Surrogate-model predictions

{"formula": "rutile tin dioxide", "sg": "P42/mnm, no. 136", "case": "C–vacancy defect pair (C_O–Vac_Sn)", "xc": "ML-predicted HSE06", "binding energy (positive if they attract) (C_O(+4) + v_Sn(-1) → C_O–v_Sn(+3)) [eV]": 7.57}
{"formula": "3C-silicon carbide", "sg": "F-43m, no. 216", "case": "Ge–O defect pair (Ge_Si–O_C)", "xc": "ML-predicted HSE06", "binding energy (positive if they attract) (Ge_Si(0) + O_C(0) → Ge_Si–O_C(0)) [eV]": 0.31}
{"formula": "2H-tungsten diselenide", "sg": "P63/mmc, no. 194", "case": "Br–Hf defect pair (Br_Se–Hf_W)", "xc": "ML-predicted HSE06", "binding energy (positive if they attract) (Br_Se(+1) + Hf_W(-2) → Br_Se–Hf_W(-1)) [eV]": 1.11}
{"formula": "zinc-blende indium phosphide", "case": "Sc–F defect pair (Sc_In–F_i)", "xc": "ML-estimated HSE06", "binding energy (positive if they attract) (Sc_In(0) + F_i(+1) → Sc_In–F_i(+1)) [eV]": 0.38}
{"formula": "ordered Hf0.5Zr0.5O2", "sg": "Pc, no. 7", "case": "C–La defect pair (C_Zr–La_Zr), alloy with ordered site occupancy", "xc": "surrogate HSE06", "binding energy (positive if they attract) (C_Zr(-2) + La_Zr(-1) → C_Zr–La_Zr(-3)) [eV]": 0.33}
{"formula": "diamond cubic silicon", "sg": "Fd-3m, no. 227", "case": "Te–Na defect pair (Te_Si–Na_i)", "xc": "surrogate HSE06", "binding energy (positive if they attract) (Te_Si(+2) + Na_i(+1) → Te_Si–Na_i(+3)) [eV]": -0.74}
{"formula": "m-zirconium dioxide", "case": "Al–O defect pair (Al_Zr–O_i)", "xc": "estimated HSE06", "binding energy (positive if they attract) (between neutral defects) [eV]": 1.16}
{"formula": "wurtzite gallium nitride", "case": "C–Hf defect pair (C_Ga–Hf_Ga)", "xc": "ML-HSE06", "binding energy (positive if they attract) (C_Ga(+1) + Hf_Ga(+1) → C_Ga–Hf_Ga(+2)) [eV]": 0.04}
{"formula": "hafnia", "sg": "Pca21, no. 29", "case": "Lu–Cu defect pair (Lu_Hf–Cu_i)", "xc": "ML-predicted HSE06", "binding energy (positive if they attract) (between neutral defects) [eV]": 4.91}
{"formula": "B4 zinc oxide", "case": "Be–K defect pair (Be_Zn–K_i)", "xc": "surrogate HSE06", "binding energy (positive if they attract) (Be_Zn(0) + K_i(+1) → Be_Zn–K_i(+1)) [eV]": 0.26}
{"formula": "CuAu-I ordered In0.5Ga0.5As", "sg": "P-4m2, no. 115", "case": "Cd–S defect pair (Cd_In–S_As), alloy with ordered site occupancy", "xc": "estimated HSE06", "binding energy (positive if they attract) (between neutral defects) [eV]": 1.11}
{"formula": "theta-aluminum oxide", "sg": "C2/m, no. 12", "case": "Be–Co defect pair (Be_i–Co_i)", "xc": "estimated HSE06", "binding energy (positive if they attract) (Fermi level at mid-gap) [eV]": -0.91}
{"formula": "bixbyite indium(III) oxide", "case": "Ga–Ni defect pair (Ga_In–Ni_i)", "xc": "ML-predicted HSE06", "binding energy (positive if they attract) (Ga_In(0) + Ni_i(+2) → Ga_In–Ni_i(+2)) [eV]": 0.41}
{"formula": "diamond-cubic germanium", "case": "Se–N defect pair (Se_Ge–N_i)", "xc": "estimated HSE06", "binding energy (positive if they attract) (Se_Ge(+2) + N_i(-1) → Se_Ge–N_i(+1)) [eV]": 1.26}
{"formula": "anatase (titanium dioxide)", "case": "F–Fe defect pair (F_O–Fe_Ti)", "xc": "ML-predicted HSE06", "binding energy (positive if they attract) (F_O(+1) + Fe_Ti(-1) → F_O–Fe_Ti(0)) [eV]": 0.17}
{"formula": "beta-gallium(III) oxide", "sg": "C2/m, no. 12", "case": "Ca–Mg defect pair (Ca_Ga–Mg_Ga)", "xc": "ML-predicted HSE06", "binding energy (positive if they attract) (between neutral defects) [eV]": 0.55}
{"formula": "β-silicon nitride", "case": "Ga–Mn defect pair (Ga_Si–Mn_i)", "xc": "surrogate HSE06", "binding energy (positive if they attract) (Ga_Si(-1) + Mn_i(0) → Ga_Si–Mn_i(-1)) [eV]": 0.19}
{"formula": "BN", "sg": "F-43m", "case": "C on B's site next to Zr on B's site", "xc": "estimated HSE06", "binding energy (positive if they attract) (Fermi level at the conduction band's bottom) [eV]": 1.9}
{"formula": "wurtzite AlN", "sg": "P63mc", "case": "As on N's site next to N on Al's site", "xc": "ML-HSE06", "binding energy (positive if they attract) (As_N(0) + N_Al(-2) → As_N–N_Al(-2)) [eV]": 2.66}
{"formula": "cubic gallium arsenide", "case": "Cl–vacancy defect pair (Cl_As–Vac_Ga)", "xc": "estimated HSE06", "binding energy (positive if they attract) (Cl_As(+2) + v_Ga(-2) → Cl_As–v_Ga(0)) [eV]": 2.27}
{"formula": "2H-MoS2", "sg": "P63/mmc", "case": "F on S's site next to Ge on Mo's site", "xc": "estimated HSE06", "binding energy (positive if they attract) (F_S(0) + Ge_Mo(-1) → F_S–Ge_Mo(-1)) [eV]": 1.31}
{"formula": "ZrSiO4", "sg": "I41/amd", "case": "Ti on Zr's site next to interstitial Mn", "xc": "surrogate HSE06", "binding energy (positive if they attract) (Fermi level at mid-gap) [eV]": 1.06}
{"formula": "cubic aluminum arsenide", "case": "C–In defect pair (C_As–In_Al)", "xc": "ML-HSE06", "binding energy (positive if they attract) (C_As(-1) + In_Al(0) → C_As–In_Al(-1)) [eV]": 0.12}
{"formula": "α-quartz silica", "sg": "P3221, no. 154", "case": "As–Be defect pair (As_O–Be_i)", "xc": "ML-predicted HSE06", "binding energy (positive if they attract) (As_O(-1) + Be_i(0) → As_O–Be_i(-1)) [eV]": 0.88}